film of tetragonal Zr5Te4(100) on cubic ScF3(110); ML-r2SCAN+rVV10 with HSE06 band edges (remark: this method failed a lab check); n-type Schottky barrier height: 1.1 eV
P63/mmc Tl(0001) on Pnnm FeSe2(010); ML-r2SCAN+rVV10 with HSE06 band edges (remark: this method failed a lab check); n-type Schottky barrier height: 1.4 eV
Im-3m W(110) on P63/mmc TmAlO3(10-12); ML-r2SCAN+rVV10 with HSE06 band edges (remark: this method failed a lab check; 4f levels left out); n-type Schottky barrier height: 2.0 eV
film of cubic HoAs(100) on tetragonal BPO4(100); ML-r2SCAN+rVV10 with HSE06 band edges (remark: this method failed a lab check; 4f levels left out); n-type Schottky barrier height: 1.7 eV
film of cubic LaMg(100) on cubic ZnTe(110); ML-r2SCAN+rVV10 with HSE06 band edges (remark: this method failed a lab check); n-type Schottky barrier height: 0.9 eV
film of cubic Rh(100) on orthorhombic GdScO3(100); ML-r2SCAN+rVV10 with HSE06 band edges (remark: this method failed a lab check; 4f levels left out); n-type Schottky barrier height: 3.0 eV
film of orthorhombic Pd3Te2(010) on orthorhombic RuAl2(111); ML-r2SCAN+rVV10 with HSE06 band edges (remark: this method failed a lab check); n-type Schottky barrier height: 0.9 eV
film of cubic MgAg(110) on rhombohedral RbLaS2(10-14), lattice match 2; ML-r2SCAN+rVV10 with HSE06 band edges (remark: this method failed a lab check); n-type Schottky barrier height: 0.7 eV
film of cubic Cu(100) on cubic AlAs(100), lattice match 2; ML-r2SCAN+rVV10 with HSE06 band edges (remark: this method failed a lab check); n-type Schottky barrier height: 1.1 eV
Cmcm TiSi2(021) on Pna21 CdP2(100); ML-r2SCAN+rVV10 with HSE06 band edges (remark: this method failed a lab check); n-type Schottky barrier height: 1.0 eV
Fm-3m HfN(100) on Pm-3m BaSnO3(110), fit 4; ML-r2SCAN+rVV10 with HSE06 band edges (remark: this method failed a lab check); n-type Schottky barrier height: -0.7 eV
film of cubic LiTl(100) on tetragonal AlInP2(001) [zincblende (100)]; ML-r2SCAN+rVV10 with HSE06 band edges (remark: this method failed a lab check); n-type Schottky barrier height: 0.9 eV
film of rhombohedral Ti8C5(01-12) on 4H SiC(11-20); ML-r2SCAN+rVV10 with HSE06 band edges (remark: this method failed a lab check); n-type Schottky barrier height: 1.5 eV
film of cubic LaPt2(100) on cubic CdTe(100); ML-r2SCAN+rVV10 with HSE06 band edges (remark: this method failed a lab check); n-type Schottky barrier height: 0.2 eV
film of tetragonal Gd2BiO2(001) on monoclinic AlGa3N4(010) [wurtzite (11-20)]; ML-r2SCAN+rVV10 with HSE06 band edges (remark: this method failed a lab check; 4f levels left out); n-type Schottky barrier height: 1.1 eV
film of orthorhombic Ir3Si4(100) on tetragonal MgGeP2(110), lattice match 2; ML-r2SCAN+rVV10 with HSE06 band edges (remark: this method failed a lab check); n-type Schottky barrier height: 1.0 eV
film of hexagonal NdGa2(10-12) on rhombohedral CdCN2(01-12); ML-r2SCAN+rVV10 with HSE06 band edges (remark: this method failed a lab check; 4f levels left out); n-type Schottky barrier height: 1.5 eV
film of cubic LuPd(110) on monoclinic Al2O3(100), lattice match 2; ML-r2SCAN+rVV10 with HSE06 band edges (remark: this method failed a lab check); n-type Schottky barrier height: 1.5 eV
film of cubic ThSe(100) on tetragonal TaBO4(110); ML-r2SCAN+rVV10 with HSE06 band edges (remark: this method failed a lab check); n-type Schottky barrier height: 0.7 eV
film of cubic LaMg(100) on monoclinic Te2O5(001); ML-r2SCAN+rVV10 with HSE06 band edges (remark: this method failed a lab check); n-type Schottky barrier height: 0.3 eV
film of cubic Ni3Ge(110) on trigonal Ag2BaS2(0001); ML-r2SCAN+rVV10 with HSE06 band edges (remark: this method failed a lab check); n-type Schottky barrier height: 0.4 eV
film of rhombohedral Bi(01-15) on tetragonal InGaP2(100) [zincblende (110)], lattice match 2; ML-r2SCAN+rVV10 with HSE06 band edges (remark: this method failed a lab check); n-type Schottky barrier height: 1.1 eV
film of cubic CoSi2(111) on hexagonal BaAgP(10-10); ML-r2SCAN+rVV10 with HSE06 band edges (remark: this method failed a lab check); n-type Schottky barrier height: 0.7 eV
film of monoclinic MoTe2(001) on cubic CrN(100); ML-r2SCAN+rVV10 with HSE06 band edges (remark: this method failed a lab check); n-type Schottky barrier height: 0.8 eV
film of tetragonal TaP(001) on monoclinic NdB3O6(10-1); ML-r2SCAN+rVV10 with HSE06 band edges (remark: this method failed a lab check; 4f levels left out); n-type Schottky barrier height: 2.8 eV
film of tetragonal IrO2(100) on rhombohedral GeTe(11-20); ML-r2SCAN+rVV10 with HSE06 band edges (remark: this method failed a lab check); n-type Schottky barrier height: 0.7 eV
film of cubic Cu(111) on tetragonal CuAlSe2(110); ML-r2SCAN+rVV10 with HSE06 band edges (remark: this method failed a lab check); n-type Schottky barrier height: 1.0 eV
film of cubic Mo(111) on tetragonal HgCdTe2(001) [zincblende (100)]; ML-r2SCAN+rVV10 with HSE06 band edges (remark: this method failed a lab check); n-type Schottky barrier height: -0.3 eV
film of hexagonal Cd(0001) on orthorhombic Zn2PN3(100); ML-r2SCAN+rVV10 with HSE06 band edges (remark: this method failed a lab check); n-type Schottky barrier height: 2.2 eV
film of orthorhombic YGe3(010) on cubic BeS(110); ML-r2SCAN+rVV10 with HSE06 band edges (remark: this method failed a lab check); n-type Schottky barrier height: 1.1 eV
film of cubic TiN(100) on trigonal Ce2N2Se(01-11); ML-r2SCAN+rVV10 with HSE06 band edges (remark: this method failed a lab check); n-type Schottky barrier height: 0.5 eV
film of cubic Ba3SnO(110) on orthorhombic AgCd2GaS4(100), lattice match 2; ML-r2SCAN+rVV10 with HSE06 band edges (remark: this method failed a lab check); n-type Schottky barrier height: 0.2 eV